ML-DFT-r2SCAN gives the chromium cobalt arsenide Cr2Co7As5 (space group I-4m2) a maximum phonon gap width Δω_max of 3 1/cm.
ML-DFT-r2SCAN predicts that SrSF (space group C2/m) has a maximum phonon gap width Δω_max of 135 1/cm.
ML-r²SCAN+U gives Zn5Cr3O12F (space group P21) a maximum phonon gap width Δω_max of 176 1/cm.
ML-r²SCAN+rVV10 predicts that Pd2MoO6 (space group P-1) has a maximum phonon gap width Δω_max of 26 1/cm.
ML-DFT-r2SCAN gives Hg2Cu2TlAlSe6 (space group Cm) a maximum phonon gap width Δω_max of 96 1/cm.
ML-DFT-r2SCAN gives BeZnNiH4 (space group P1) a maximum phonon gap width Δω_max of 785 1/cm.
ML-r²SCAN+rVV10 predicts that C6H4Cl2CuO2S (space group P21/m) has a maximum phonon gap width Δω_max of 1555 1/cm.
ML-r²SCAN+rVV10 predicts that Ru2Se3S (space group P21) has a maximum phonon gap width Δω_max of 5 1/cm.
ML-DFT-r2SCAN gives the yttrium lutetium aluminum oxide YLuAl2O6 (space group R3c) a maximum phonon gap width Δω_max of 21 1/cm.
ML-DFT-r2SCAN gives tilasite (MgCaAsO4F) a maximum phonon gap width Δω_max of 204 1/cm.
ML-DFT-r2SCAN gives NaBe(CO3)(OH) (space group P-1) a maximum phonon gap width Δω_max of 1649 1/cm.
ML-r²SCAN+rVV10 gives WTl2Se4S (space group P1) a maximum phonon gap width Δω_max of 164 1/cm.
ML-DFT-r2SCAN predicts that CuBaAs2O7 (space group P-1) has a maximum phonon gap width Δω_max of 133 1/cm.
ML-r²SCAN+rVV10 predicts that the indium aluminum bismuth antimonide InAl2BiSb2 (space group P3m1) has a maximum phonon gap width Δω_max of 95 1/cm.
ML-r²SCAN+U gives V4W5O25 (space group I-4) a maximum phonon gap width Δω_max of 88 1/cm.
ML-DFT-r2SCAN predicts that LaAl4Fe3Rh3 (space group P4/mmm) has a maximum phonon gap width Δω_max of 18 1/cm.
ML-DFT-r2SCAN gives Ga11KTe7S7O45 (space group C2/m) a maximum phonon gap width Δω_max of 165 1/cm.
ML-DFT-r2SCAN gives NaLiMgSiC2 (space group I-42d) a maximum phonon gap width Δω_max of 46 1/cm.
ML-DFT-r2SCAN predicts that ThLuSiB (space group P6/mmm) has a maximum phonon gap width Δω_max of 131 1/cm.
ML-DFT-r2SCAN gives the cadmium iron phosphide CdFe2P2 (space group I4/mmm) a maximum phonon gap width Δω_max of 36 1/cm.
ML-r²SCAN+U gives AsMoO3 (space group R-3) a maximum phonon gap width Δω_max of 40 1/cm.
ML-DFT-r2SCAN predicts that the magnesium zinc sulfide MgZn4S5 (space group P3m1) has a maximum phonon gap width Δω_max of 33 1/cm.
ML-DFT-r2SCAN predicts that Na3Co3Bi2O6F6 (space group R-3) has a maximum phonon gap width Δω_max of 39 1/cm.
ML-DFT-r2SCAN predicts that Cr2CsC (space group P63/mmc) has a maximum phonon gap width Δω_max of 273 1/cm.